Surrogate-model predictions

P63/mmc Ti3Al(10-10) on P63/mmc WSe2(0001) | surrogate r2SCAN+rVV10 (remark: this method failed a lab check: work of separation) | work of separation 1.3 J/m²
hexagonal Ti(0001)/cubic LuRh₂(100) | surrogate r2SCAN+rVV10 | work of separation 4.7 J/m²
hexagonal TaSi₂(0001)/trigonal SiO₂(101̄0) | surrogate r2SCAN+rVV10 (remark: this method failed a lab check: work of separation) | work of separation 2.7 J/m²
orthorhombic Y₃Ge₄(001)/monoclinic MoO₂(101̄) | surrogate r2SCAN+rVV10 | work of separation 1.8 J/m²
orthorhombic Pd₃B(001)/cubic SrTiO₃(110) | surrogate r2SCAN+rVV10 (remark: this method failed a lab check: work of separation) | work of separation 1.5 J/m²
P63/mcm Hf5Ge3(0001) on R-3m MgAl2Se4(0001) | surrogate r2SCAN+rVV10 (remark: this method failed a lab check: work of separation) | work of separation 0.7 J/m²
hexagonal InGaO₃(0001)/tetragonal BaMoO₄(101) | surrogate r2SCAN+rVV10 | work of separation 0.6 J/m²
rhombohedral Ba₃As₂O₈(0001)/tetragonal Rb₂HgO₂(001) | surrogate r2SCAN+rVV10 | work of separation 0.5 J/m²